Approximate values: calculated results with some random noise added.

Property: migration barrier (in all three dimensions); system: B migration by the vacancy mechanism in NiSi2 (Fm-3m, fluorite-type, on Si's site, paired with a vacancy of Si); approximate DFT-r2SCAN value: 1.53 eV.
Approximate DFT-r2SCAN puts the segregation energy (from the interior of Si) for interstitial O at the Ge/Si(110) interface (0.8×10¹⁴ per cm²) at about -0.04 eV.
For reference, the approximate DFT-r2SCAN top of the highest hop in which the guest moves for vacancy-mediated Mn diffusion on the Ti sublattice in TiSi2 (Fddd, C54) is about 2.6 eV.
For reference, the approximate r2SCAN (VASP, relaxed) segregation energy from the bulk for S substituting for Ge in the amorphous layer at the Ti0.33(Si,Ge)0.67/Si0.5Ge0.5 interface (site 1, coordinated by 1 Ti, 3 Ge and 1 Si, sample 1) is about -2.27 eV.
Approximate DFT-HSE06 transition level above valence band (+5/+3) for Ag(Zn)–S(O) in ZnO (remark: Ag_Zn–S_O(+5) can rearrange into a lower defect; Ag_Zn–S_O(+5) has rearranged away from the named sites; the host may rearrange around Ag_Zn–S_O(+5); Ag_Zn–S_O(+5) may not be converged): 0.5 eV.
Approximate DFT-HSE06 segregation energy (from the interior of Ge) for substitutional C on Ge or Si sites at the Si0.5Ge0.5/Ge(001) interface (1.55×10¹⁴ per cm²) (remark: the alloy is an ordered stand-in): -0.27 eV.
The table lists the approximate DFT-HSE06 transition level below conduction band (0/-1) for F(i)–F(i) in bixbyite In2O3 (remark: F_i–F_i(0) can rearrange into a lower defect; F_i–F_i can rearrange into a lower defect) as about 1.55 eV.
[approximate r2SCAN+rVV10] The work of separation for Li3TaO4(010)/orthorhombic BaTiO3(100) is about 1.75 J/m².
